{"compound": "zinc tellurite (ZnTeO3)", "space_group": "#62", "method": "ML-HSE06, on the structure from r2SCAN", "ion-clamped dielectric constant from the HSE06 hybrid functional": 4.49}
{"compound": "Mg2HgSeS2", "space_group": "#36", "method": "ML-DFT (r2SCAN)", "ε∞ (r2SCAN)": 5.01}
{"compound": "barium aluminum gallium oxide BaAlGa3O7", "space_group": "#176", "method": "ML-DFT (r2SCAN)", "ε∞": 3.42}
{"compound": "bismuth magnesium telluride Bi2MgTe4", "space_group": "#227", "method": "ML-DFT (r2SCAN)", "ε∞ (r2SCAN)": 12.0}